Q: What does ML-HSE give for Br on O's site in NdOBr [P4/nmm] (remark: further charges may be stable; 4f levels left out)?
A: The transition level above valence band (+1/0) is 5.05 eV.

Q: What does ML-r²SCAN give for Sr$_3$Al$_2$Sn$_4$ [#12]?
A: The plasma frequency is 1.46 eV.

Q: What does ML-r²SCAN+rVV10 with HSE06 band edges give for a film of Ag(110) on TlBiTe$_2$(10-14) (remark: this method failed a lab check)?
A: The electron barrier is -0.40 eV.

Task: estimate the ML-r²SCAN+rVV10 result for melt-quenched amorphous gallium hafnium magnesium oxide (Ga$_{0.52}$Hf$_{0.33}$Mg$_{0.15}$O$_{1.59}$) (remark: a learned potential made the glass).
Answer: density 6.56 g/cm³

Task: estimate the ML model of a learned potential result for melt-quenched amorphous SiScON (25.9 at.% Si, 11.6 at.% Sc, 48.7 at.% O and 13.7 at.% N).
Answer: density 2.84 g/cm³

Task: estimate the ML-r²SCAN+U result for KLaFeWO$_6$ [#4].
Answer: estimated band gap 1.98 eV

Q: What does ML-r²SCAN+rVV10 with HSE06 band edges give for SrF$_2$(110)/CuGaS$_2$(110)?
A: The valence offset (film less substrate) is -4.75 eV.

Q: What does ML-r²SCAN give for the (10-10) surface of HfZr2MnCo2B7 [P63mc]?
A: The adsorption energy of N by r2SCAN is -1.99 eV.

Q: What does ML-r²SCAN+rVV10 give for a neutral Po vacancy in Ba24Ca8Po15As8Se5 [R-3m] (Po-rich)?
A: The defect formation energy is 4.17 eV.

Q: What does ML-r²SCAN give for MnThGeO$_6$ [#12] (300 K)?
A: The isotopically pure lattice thermal conductivity is 9.6 W/(m K).

Task: estimate the ML-r²SCAN+rVV10 result for C12H10Cl2N2S2 [Cc].
Answer: mean electron mass 5.0 electron masses

Q: What does ML-r²SCAN and r²SCAN+rVV10 give for GaAtCl [#12]?
A: The electronic permittivity is 4.71.

Task: estimate the ML-r²SCAN result for melt-quenched amorphous titanium aluminum lanthanum oxide (Ti$_{0.53}$Al$_{0.27}$La$_{0.2}$O$_{1.765}$) (remark: a learned potential made the glass).
Answer: static dielectric constant 21.6

Task: estimate the ML-r²SCAN result for the Tb$_2$Pt$_2$Zn (010) surface [#15].
Answer: work function 3.55 eV

Task: estimate the ML-r²SCAN result for the (101) surface of Sc2Ni [I4/mmm].
Answer: work function 3.14 eV

Task: estimate the ML-r²SCAN+rVV10 result for C$_{11}$H$_{14}$N$_4$O$_9$Si [#2].
Answer: estimated band gap 2.74 eV

Task: estimate the ML-r²SCAN+rVV10 result for a LaSF(001)/MgF$_2$(100) stack (remark: this method failed a lab check).
Answer: work of separation 0.58 J/m²

Q: What does ML-r²SCAN+rVV10 give for melt-quenched amorphous tin tellurium tungsten oxide (Sn$_{0.46}$Te$_{0.45}$W$_{0.09}$O$_{2.09}$) (remark: a learned potential made the glass)?
A: The formation energy is -1.54 eV/atom.

Q: What does ML-r²SCAN+rVV10 with HSE06 band edges give for a film of Mo$_3$B$_2$(110) on ScAl$_3$N$_4$(010) [wurtzite (11-20)] (remark: this method failed a lab check)?
A: The electron barrier is 2.17 eV.

Q: What does ML-r²SCAN give for SrLaMgTaO6 [P21]?
A: The electronic permittivity is 4.16.

Q: What does ML-r²SCAN give for the Li$_{16}$Ta$_{15}$NbO$_{48}$ (110) surface [#8]?
A: The surface energy is 1.05 J/m².

Task: estimate the ML-r²SCAN result for the Mn$_5$Ir$_{10}$Mg$_4$Sb (01-12) surface [#166].
Answer: surface energy 2.13 J/m²

Task: estimate the ML-HSE result for SrMoN$_2$ [#160].
Answer: estimated band gap 0.53 eV

Task: estimate the ML-r²SCAN+rVV10 with HSE06 band edges result for P42/mnm TaO2(100) on R-3m MgCN2(11-20), fit 4 (remark: this method failed a lab check).
Answer: electron barrier 1.86 eV